Estimates, from a fitted model

# ML-estimated band gap [electron volts]; ML-estimated enthalpy of formation from the elements [eV/atom]; ML-estimated atomic volume Ω [Å³]; ML-estimated Debye temperature [K]; ML-estimated thermal conductivity [W/(m K)]
Sr₀.₇Cd₁.₃O: 1.48, -1.6, 18.58, 280, 2.72
SBrF: 2.87, -0.72, 24.5, 140, 1.31
TlAs0.96O0.04S2: 2.11, -0.27, 25.8, 150, 0.69
In₀.₉Fe₀.₁GaZn₂O₅: 3.08, -2.0, 11.73, 440, 11.4
AgInGeSe4: 1.69, -0.43, 26.0, 190, 0.80
H3Te0.9Se0.1I10F5: 1.49, -0.63, 28.8, 110, 0.65
MgK2SnS4: 3.04, -1.2, 26.0, 230, 1.32
La₂Te₃.₇₅Ir₀.₂₅O₁₁: 2.56, -2.0, 15.86, 280, 1.49
Ba0.7Ca0.3ZrO3: 4.98, -3.7, 14.27, 530, 3.03
O₇Ru₂Lu₂: 0.69, -2.5, 11.58, 450, 3.64
Cs₀.₇Rb₀.₃NiI₃: 1.48, -0.9, 37.1, 110, 0.51
Au3BiCl4O9Sr5: 2.25, -1.9, 18.46, 230, 1.23
KCl₀.₈F₀.₂: 8.38, -2.3, 28.7, 240, 3.52
CdCu₁.₈GeAu₀.₂S₄: 1.91, -0.50, 20.1, 290, 1.59
K₂Te₅: 0.96, -0.54, 37.2, 140, 0.86
Cs₀.₉K₀.₁BiS₂: 1.35, -0.80, 32.4, 160, 0.53
Rb₂PbBr₆: 2.16, -1.3, 34.8, 120, 0.448
Rb₁.₂₅Y₀.₂Bi₇.₀₅Pb₃.₅S₁₅: 0.98, -0.49, 26.0, 190, 0.63
BaGdAgS3: 2.54, -1.9, 24.5, 250, 1.00
Ga0.97In0.03As0.113Sb0.887: 0.64, -0.22, 27.9, 270, 8.4
Cr1.836Ga0.204Se3 (R-3): 0.80, -0.71, 20.2, 270, 2.02
TlSm(AsS₃)₂: 1.91, -0.74, 24.1, 200, 0.67
Co₀.₉₉Mn₀.₀₁H₄C₆N₆: 3.68, 0.15, 12.80, 290, 3.42
monoclinic SnH₇Cl₃S₄ (P2₁/c, no. 14): 3.23, -0.43, 17.47, 180, 1.23
Cu1.95ZnGe0.37Si0.576In0.064Se4: 1.70, -0.49, 21.5, 270, 1.76
Co₃In₂Se₂: 0.40, -0.28, 17.02, 280, 2.16
Ag₇PS₅ICl: 1.96, -0.30, 22.2, 150, 0.213
CaCu₃O₁₂Ti₃.₉₆Zr₀.₀₄: 1.62, -2.6, 10.08, 640, 3.11
In0.08Sn0.92O: 1.69, -1.4, 18.40, 280, 2.51
Sm₂MnGe₂Se₆O: 1.72, -1.4, 23.4, 220, 1.03
Mg2Na3O6Sb: 4.70, -2.3, 10.87, 590, 4.32
KScFe0.76Mo1.24O8: 2.36, -2.3, 15.97, 310, 2.48